Machine-learning estimates, not calculations

crystal & method & remark & W$_{sep}$ [J/m2] \\
\hline
Pt(110) on top of Sb$_2$AsS$_2$(20-1) & ML-estimated r2SCAN+rVV10 & this method failed a lab check: work of separation & 2.38 \\
CuZn(110) on Si3N4(10−10) (β-silicon nitride structure) & ML-estimated r2SCAN+rVV10 & this method failed its lab check & 1.56 \\
Ru(10-10) on top of Mo$_5$Ge$_3$(110) & ML-estimated r2SCAN+rVV10 & - & 4.79 \\
R-3m LiPb(11-20) on I4/mcm Nb5Si3(110) & ML-estimated r2SCAN+rVV10 & - & 2.16 \\
Ta$_4$N$_5$(001) on top of Nb$_4$N$_5$(001) & ML-estimated r2SCAN+rVV10 & - & 2.86 \\
Xe(110) on top of BeSiN$_2$(100) & ML-estimated r2SCAN+rVV10 & - & 0.21 \\
K(110) deposited on Pd$_2$Si(0001) & ML-estimated r2SCAN+rVV10 & this method has passed no lab check, and failed one on pairs that react & 1.26 \\
Ge$_2$As$_2$Te$_5$(0001) on top of CaZn$_2$P$_2$(0001) & ML-estimated r2SCAN+rVV10 & - & 0.5 \\